ML-r²SCAN predicts that Na2Mg10Ga5Sn3Rh20 (space group Cmc2_1) has a predicted band gap E_g of 0.0 eV.

ML-r2SCAN+rVV10 gives Co3Ni3Te16Pt6 (space group R-3m) a predicted band gap E_g of 0.0 eV.

ML-r²SCAN gives scandium aluminum germanide (Sc4Al3Ge) (space group Pmm2) a predicted band gap E_g of 0.0 eV.

ML-r²SCAN gives CuPd2Sr intermetallic (space group Imm2) a predicted band gap E_g of 0.0 eV.

ML-r²SCAN predicts that cesium aluminum molybdenum oxide (CsAlMo2O8) (space group P-3m1) has a predicted band gap E_g of 4.5 eV.

ML-r2SCAN+rVV10 predicts that Ba2Ho2Al4S11 (space group P-4m2) (remark: 4f levels left out) has a predicted band gap E_g of 2.3 eV.

ML-r²SCAN gives Mg2MnNi3Sb4 (space group P-4m2) a predicted band gap E_g of 0.0 eV.

ML-r2SCAN+rVV10 predicts that C12H24Rh3 (space group Fdd2) has a predicted band gap E_g of 1.5 eV.